Properties predicted by machine learning (not calculations)

When a LiGa2Al(103) slab (space group No. 139) is calculated with ML-r²SCAN, the workfunction is 3.91 eV. We ran ML-r²SCAN on Ca2Zn3 (space group Immm) and found that its plasma energy is 4.98 eV. We ran ML-r²SCAN on a K3Na2LiP18(1-10) slab (space group No. 1) and found that its VBM depth below vacuum is 4.33 eV. When the Pt(100)/HgF2(110) interface, lattice match 3 is calculated with ML-r2SCAN+rVV10 with HSE06 band edges (remark: this method failed a lab check), the Schottky barrier to the conduction band is 0.06 eV. We ran ML-r²SCAN on Br in the Ag matrix (T = 700 K) and found that its grain boundary segregation free energy is -0.51 eV. When HfZn2 on Si(111), with segregated C is calculated with ML-r2SCAN with HSE06 band edges (remark: this method failed a lab check), the Schottky barrier to the conduction band is 0.42 eV. We ran ML-HSE06+SOC on the In0.8125Ga0.1875As0.5625P0.4375/InxAl1−xAs (x = 0.8125) heterojunction grown on InP(001) (remark: this method failed a lab check) and found that its conduction-band edge of In0.8125Al0.1875As above that of In0.8125Ga0.1875As0.5625P0.4375 is 0.02 eV. We ran ML-HSE06+SOC on the In0.375Ga0.625As0.8125Sb0.1875/In0.25Al0.5625Ga0.1875As0.375Sb0.625 heterojunction grown on ZnTe(001) (remark: this method failed a lab check) and found that its conduction-band edge of In0.25Al0.5625Ga0.1875As0.375Sb0.625 above that of In0.375Ga0.625As0.8125Sb0.1875 is 0.92 eV. When I4/mmm Ba2ZnN2(001) on Pnma SrHfO3(010) is calculated with ML-r2SCAN+rVV10 with HSE06 band edges, the valence-band edge of Ba2ZnN2 above that of SrHfO3 is 1.82 eV. We ran ML-r2SCAN+rVV10 on CuH2C10O4F12 (space group No. 2) and found that its E_form is -1.15 eV/atom. When CaSc2S4 (space group No. 63) is calculated with ML-r²SCAN, the bulk elastic modulus is 77 GPa. We ran ML-r²SCAN on Ti7Al4Zn2CuN3 (space group No. 1) and found that its estimated band gap E_g is 0.00 eV. When a NiSn7SbPd7Pt48(10-11) slab (space group No. 146) is calculated with ML-r²SCAN, the workfunction is 5.11 eV. When CoTa5O14 (space group No. 12) is calculated with ML-HSE06, the estimated band gap E_g is 2.84 eV. We ran ML-r2SCAN with hybrid band edges on amorphous Al0.7Ca0.3O1.35 on monolayer MoS2 (remark: a learned potential made the glass; this method failed a lab check) and found that its electron injection barrier is 3.03 eV. When a ZnSnAs2(110)/PbS(110) stack, lattice match 2 is calculated with ML-r2SCAN+rVV10 with HSE06 band edges, the valence-band edge of ZnSnAs2 above that of PbS is 0.23 eV.